Estimates, from a fitted model

ML-estimated heat conductivity [W/(m K)]
Mg2Br3, 2.72
Hf0.112Zr1.008Ir0.98Sb0.9, 6.0
Mn3Cr6CdSTe12, 1.50
TaZnHPtO5, 2.27
FeTe0.59Se0.41, 3.16
SnAg3Yb3S8, 0.92
BiAg2Cr5Te10, 0.75
BiCoTeO (#129), 4.83